Rough figures, taken from calculations and perturbed at random

Compound	Space group	System	Method	Remark	Result
w-aluminum nitride	-	H–H defect pair (H_i–H_i)	approximate HSE06	-	binding energy (positive if they attract) (Fermi level at mid-gap) 0.83 eV
α-quartz silica	P3_221	Zr–Zr defect pair (Zr_Si–Zr_Si)	approximate HSE06	-	binding energy (positive if they attract) (between neutral defects) 0.12 eV
beta-gallium oxide	-	C–In defect pair (C_O–In_Ga)	approximate HSE06	-	binding energy (positive if they attract) (C_O(-2) + In_Ga(0) → C_O–In_Ga(-2)) 0.12 eV
wurtzite GaN	P63mc	Mg on Ga's site next to a vacancy of N	approximate HSE06	-	binding energy (positive if they attract) (Mg_Ga(-1) + v_N(+3) → Mg_Ga–v_N(+2)) 1.23 eV
baddeleyite-type hafnium oxide	-	C–La defect pair (C_O–La_Hf)	approximate HSE06	-	binding energy (positive if they attract) (C_O(+4) + La_Hf(-1) → C_O–La_Hf(+3)) 2.08 eV
β-silicon nitride	P6_3/m	C–C defect pair (C_N–C_Si)	approximate HSE06	-	binding energy (positive if they attract) (Fermi level at the valence band's top) 0.66 eV
monoclinic zirconia	P2_1/c	Sr–H defect pair (Sr_Zr–H_i)	approximate HSE06	the host may rearrange around Sr_Zr–H_i(+1); the host may rearrange around Sr_Zr(0)	binding energy (positive if they attract) (Sr_Zr(0) + H_i(+1) → Sr_Zr–H_i(+1)) -0.24 eV
diamond cubic silicon	-	Ga–Pt defect pair (Ga_Si–Pt_Si)	approximate HSE06	-	binding energy (positive if they attract) (Ga_Si(-1) + Pt_Si(+1) → Ga_Si–Pt_Si(0)) 1 eV
α-Al2O3	R-3c	F on O's site next to a vacancy of Al	approximate HSE06	v_Al can rearrange into a lower defect	binding energy (positive if they attract) (F_O(+1) + v_Al(-1) → F_O–v_Al(0)) 1.44 eV
4H-silicon carbide	-	B–B defect pair (B_Si–B_Si)	approximate HSE06	-	binding energy (positive if they attract) (B_Si(0) + B_Si(0) → B_Si–B_Si(0)) 0.95 eV